Surrogate-model predictions

## tetragonal SrTiO3, complex of an In_Sr substitution and a Mn_i interstitial
surrogate HSE06 results
remark: shallow levels aren't counted
thermodynamic +1/0 level above the valence band: 3.24 eV

## hafnon, HfSiO4, 1NN complex of Mo substituting for Si with Na substituting for Hf
surrogate HSE06 results
remark: shallow levels aren't counted
thermodynamic -2/-3 level above the valence band: 4.81 eV

## anatase TiO2 (I41/amd, #141), pair made of the manganese interstitial and the vanadium interstitial
ML-estimated HSE06 results
remark: shallow levels aren't counted
(+3/+2) triple donor level above the valence band: 2.76 eV

## beta-Ga2O3 (C2/m), single Li atom replacing Ga with the Na_i defect as its nearest neighbour
surrogate HSE06 results
remark: shallow levels aren't counted
energy of the 0/-1 transition above the valence band top: 1.08 eV

## 2H-WS2 (P63/mmc), Al occupying one W site paired with Se substituting for S at nearest-neighbour distance
ML-HSE06 results
remark: shallow levels aren't counted
ε(-2/-3) referenced to the valence band edge: 1.02 eV

## bixbyite In2O3, complex of hafnium on the indium site and a Fe_i interstitial
ML-predicted HSE06 results
remark: shallow levels aren't counted
+2/+1 charge-state transition energy above the VBM: 2.14 eV

## m-HfO2, Fe at a site normally held by Hf adjacent to the O_i defect
ML-estimated HSE06 results
remark: shallow levels aren't counted
+2/+1 ionization level above the VBM: 0.59 eV

## theta-Al2O3 (C2/m), In on Al's site next to P on O's site
surrogate HSE06 results
remark: shallow levels aren't counted
thermodynamic charge transition level (+4/+3) from the valence band: 0.36 eV

## cubic diamond (C), 1NN complex of S on the C sublattice with a single Mn interstitial
ML-HSE06 results
remark: shallow levels aren't counted
0/-1 level relative to the VBM: 4.75 eV

## bulk 2H-WSe2, C_Se-N_Se pair
estimated HSE06 results
remark: shallow levels aren't counted
transition level above valence band (0/-1): 0.46 eV

## 4H-SiC, substitutional F on the C site with an extra Cu atom between lattice sites as its nearest neighbour
ML-estimated HSE06 results
remark: shallow levels aren't counted
transition level above valence band (+1/0): 2.08 eV

## rhombohedral LaAlO3, hafnium at a lanthanum site paired with tin at a lanthanum site
estimated HSE06 results
remark: shallow levels aren't counted
+2/0 thermodynamic level (from VBM): 3.73 eV

## Ge-I, Pd on Ge's site next to interstitial O
ML-estimated HSE06 results
remark: shallow levels aren't counted
thermodynamic 0/-1 level above the valence band: 0.46 eV

## monoclinic ZrO2, F_O-Co_i pair
estimated HSE06 results
remark: shallow levels aren't counted
ε(+4/+3) − E_V: 0.99 eV

## silicon, nearest-neighbor pair of N in place of one Si atom and Ag on the Si site
ML-estimated HSE06 results
remark: shallow levels aren't counted
+1/0 level, VBM-referenced: 0.19 eV

## 2H-AlN, P on N's site next to Sc on Al's site
estimated HSE06 results
remark: shallow levels aren't counted
thermodynamic charge transition level (+1/0) from the valence band: 1.16 eV

## h-BN (P63/mmc), Zn occupying one B site with the B_N substitutional defect as its nearest neighbour
ML-estimated HSE06 results
remark: shallow levels aren't counted
thermodynamic charge transition level (+3/+2) from the valence band: 0.52 eV

## beta-Si3N4 (P63/m), substitutional Sn on the Si site immediately neighbouring a single Sn atom replacing Si
ML-predicted HSE06 results
remark: shallow levels aren't counted
ε(-2/-4) − E_V: 4.98 eV

## 3C-GaP, V_Ga vacancy paired with interstitial Cu
ML-HSE06 results
remark: shallow levels aren't counted
transition level for 0/-1 relative to the VBM: 0.41 eV

## cuprite Cu2O, P on the O sublattice and Si on the O sublattice side by side
ML-HSE06 results
remark: shallow levels aren't counted
thermodynamic charge transition level (0/-1) from the valence band: 1.08 eV

## bulk 2H-MoS2, substitutional Cl on the S sublattice paired with Na on the Mo site
ML-HSE06 results
remark: shallow levels aren't counted
energy of the 0/-1 transition above the valence band top: 0.33 eV

## zinc-blende GaAs, extra Na atom between lattice sites and Zr substituting for Ga on neighbouring sites
ML-predicted HSE06 results
remark: shallow levels aren't counted
+2/0 charge-state transition energy above the VBM: 1.22 eV

## hexagonal GaN, S on N's site next to interstitial Fe
ML-predicted HSE06 results
remark: shallow levels aren't counted
ε(+2/+1) − E_V: 1.95 eV

## ZrSiO4 (I41/amd), substitutional Re on the Si site immediately neighbouring W on the Zr sublattice
ML-predicted HSE06 results
remark: shallow levels aren't counted
thermodynamic +1/0 level above the valence band: 4.16 eV